Q: What does ML-r²SCAN give for BaAu8Ga4 (space group I4/mmm, no. 139)?
A: The reflectivity at 450 nm is 65.4 %.

Q: What does ML-r²SCAN give for Sr6Pt5Rh (space group P2/m, no. 10)?
A: The reflectivity at 450 nm is 48.6 %.

Q: What does ML-r²SCAN give for AgIr2Ba (space group R3m)?
A: The reflectivity at 450 nm is 45.3 %.

Q: What does ML-r²SCAN+rVV10 give for La4CuSeS2 (space group P2/m, no. 10)?
A: The reflectivity at 450 nm is 20.8 %.

Q: What does ML-r²SCAN give for Y2Ti9Ga2As2N6 (space group P4/mmm, no. 123)?
A: The reflectivity at 450 nm is 45.4 %.

Q: What does ML-r²SCAN give for LaScBiO2 (space group I4mm)?
A: The reflectivity at 450 nm is 21.2 %.

Task: estimate the ML-r²SCAN result for Zr2CrB6 (space group P6/mmm, no. 191).
Answer: reflectivity at 450 nm 45.6 %

Task: estimate the ML-r²SCAN result for Y2NiPt4Sn3 (space group P-4m2).
Answer: reflectivity at 450 nm 43.1 %

Q: What does ML-r²SCAN give for Ca2Pt4GeAs3 (space group P-4m2, no. 115)?
A: The reflectivity at 450 nm is 36.8 %.

Q: What does ML-r²SCAN give for Mg2SrB2 (space group P-3m1, no. 164)?
A: The reflectivity at 450 nm is 56.7 %.

Task: estimate the ML-r²SCAN result for CuSn2IrRh (space group F-43m, no. 216).
Answer: reflectivity at 450 nm 45.1 %

Task: estimate the ML-r²SCAN result for MnZn3 (space group Immm).
Answer: reflectivity at 450 nm 55.5 %

Q: What does ML-r²SCAN give for HfV2Se (space group Cmcm, no. 63)?
A: The reflectivity at 450 nm is 49.7 %.

Q: What does ML-r²SCAN give for TaPt7 (space group I4/mmm, no. 139)?
A: The reflectivity at 450 nm is 62.1 %.

Task: estimate the ML-r²SCAN result for La2VCoS2N2O2 (space group Cmcm, no. 63).
Answer: reflectivity at 450 nm 31.7 %

Q: What does ML-r²SCAN give for Ba2Pd6P (space group R-3m)?
A: The reflectivity at 450 nm is 43.9 %.

Task: estimate the ML-r²SCAN result for Hf5Ag2Bi (space group I4/mcm, no. 140).
Answer: reflectivity at 450 nm 44.6 %

Task: estimate the ML-r²SCAN result for MoIr2Ni (space group P4/mmm, no. 123).
Answer: reflectivity at 450 nm 67.3 %

Task: estimate the ML-r²SCAN result for Sc6As3TeS2 (space group C2/m, no. 12).
Answer: reflectivity at 450 nm 32.7 %

Task: estimate the ML-r²SCAN result for Sr2InIr4Sn3 (space group P-4m2, no. 115).
Answer: reflectivity at 450 nm 50.7 %

Task: estimate the ML-r²SCAN result for V6AgCo (space group Pm-3, no. 200).
Answer: reflectivity at 450 nm 61.4 %

Task: estimate the ML-r²SCAN result for Pa2Sn2PbSe3 (space group I41md).
Answer: reflectivity at 450 nm 41.6 %

Q: What does ML-r²SCAN give for Y6Re2Si4Ir9 (space group P-4m2)?
A: The reflectivity at 450 nm is 48.3 %.

Task: estimate the ML-r²SCAN result for Sc4RhPt3 (space group P4/mmm, no. 123).
Answer: reflectivity at 450 nm 23.3 %

Q: What does ML-r²SCAN give for BaOPtSi3 (space group Fmmm, no. 69)?
A: The reflectivity at 450 nm is 36.2 %.

Task: estimate the ML-r²SCAN result for Hf7Mg7MnCo7Ir7 (space group F-43m).
Answer: reflectivity at 450 nm 48.5 %

Q: What does ML-r²SCAN give for SrAgRu2O8 (space group C2/m, no. 12)?
A: The reflectivity at 450 nm is 19.7 %.

Task: estimate the ML-r²SCAN result for Hf2RuZn6 (space group P-3m1, no. 164).
Answer: reflectivity at 450 nm 52.4 %

Q: What does ML-r²SCAN give for Ti4PdAl (space group P4/mmm, no. 123)?
A: The reflectivity at 450 nm is 53.9 %.

Q: What does ML-r²SCAN give for La2PuAl2AgRu2 (space group P-6m2, no. 187)?
A: The reflectivity at 450 nm is 53.3 %.

Task: estimate the ML-r²SCAN result for Ni7In2 (space group P-31m).
Answer: reflectivity at 450 nm 50.2 %

Task: estimate the ML-r²SCAN result for Ba6Co5Cu12Si9Pd7 (space group P-4m2, no. 115).
Answer: reflectivity at 450 nm 45.4 %